P₂Si₃Zn(100) slab (#119); ML-r²SCAN; surface energy: 1.13 J/m²
Cd₆Mg₃Na₂₆Ni₉(10-10) slab (#189); ML-r²SCAN; surface energy: 0.33 J/m²
CSiTi(11-24) slab (#194); ML-r²SCAN; surface energy: 1.62 J/m²
MnO₄₇Ti₂₄(110) slab (#1); ML-GGA-PBEsol; surface energy: 0.92 J/m²
PtTe₄(101) slab (#10); ML-r²SCAN+rVV10; surface energy: 0.36 J/m²
AsCoPd(100) slab (#62); ML-GGA-PBEsol; surface energy: 1.33 J/m²
ThTi2O6 (P-31m), (2-1-12) surface; ML-r²SCAN; surface energy: 1.01 J/m²
Pr2C2S (C2/c), (001) surface; ML-r²SCAN; surface energy: 0.92 J/m²
Ni₅O₇Zn₂(10-2) slab (#12); ML-r²SCAN; surface energy: 1.01 J/m²
Ba₁₂Sc(331) slab (#225); ML-r²SCAN+rVV10; surface energy: 0.39 J/m²
CsMnGa₂(PO₄)₃·2H₂O(010) slab (#15); ML-r²SCAN+U; surface energy: 0.56 J/m²
Ir₃Si₅(132) slab (#87); ML-r²SCAN; surface energy: 1.42 J/m²
Cs₂PSe₃(100) slab (#31); ML-r²SCAN; surface energy: 0.17 J/m²
Hf2ReCu (Fm-3m), (331) surface; ML-r²SCAN; surface energy: 2.26 J/m²
Br₃CdK(101) slab (#1); ML-r²SCAN; surface energy: 0.16 J/m²
yttrium(III) oxide(101) slab (#122); ML-r²SCAN; surface energy: 1.05 J/m²